Q: What does ML-r²SCAN give for monoclinic As2In2Se (C2/m)?
A: The ρ(300 K) is 70 uOhm cm.

Q: What does ML-r²SCAN give for Cu8Te9C4F3 (P4/nmm)?
A: The ρ(300 K) is 62 uOhm cm.

Task: estimate the ML-r²SCAN result for Y2RhAs (Amm2).
Answer: ρ(300 K) 66 uOhm cm

Task: estimate the ML-r²SCAN result for CaRhIn2 (Pnma).
Answer: ρ(300 K) 47 uOhm cm

Q: What does ML-PBEsol with spin–orbit coupling give for orthorhombic Ho2AlCoPd (C222)?
A: The ρ(300 K) is 65 uOhm cm.

Task: estimate the ML-r²SCAN result for monoclinic Mn2AgAu8 (C2/m).
Answer: ρ(300 K) 12 uOhm cm

Q: What does ML-r²SCAN give for rhombohedral La2Y6Am2Cu5Ge9 (R3c)?
A: The ρ(300 K) is 124 uOhm cm.

Task: estimate the ML-r²SCAN result for rhombohedral Li6Zn2Ga3B8Pt (R-3m).
Answer: ρ(300 K) 22 uOhm cm

Task: estimate the ML-r²SCAN result for orthorhombic Yb4Se3 (Cmmm).
Answer: ρ(300 K) 41 uOhm cm

Q: What does ML-r²SCAN give for cubic CuIr2O4 (Fd-3m)?
A: The ρ(300 K) is 134 uOhm cm.

Task: estimate the ML-r²SCAN result for tetragonal Sc3TiN6O2 (I4/mmm).
Answer: ρ(300 K) 46 uOhm cm

Q: What does ML-GGA-PBEsol give for trigonal Bi2Hf4N3 (P-3m1)?
A: The ρ(300 K) is 40 uOhm cm.

Q: What does ML-r²SCAN give for hexagonal Ti5V3O (P63/mcm)?
A: The ρ(300 K) is 162 uOhm cm.

Q: What does ML-r²SCAN give for cubic PtGe (Pm-3m)?
A: The ρ(300 K) is 42 uOhm cm.

Task: estimate the ML-r²SCAN result for orthorhombic Au6Bi5 (Cmmm).
Answer: ρ(300 K) 36 uOhm cm

Q: What does ML-r²SCAN give for cubic ThSi6 (Pm-3m)?
A: The ρ(300 K) is 18 uOhm cm.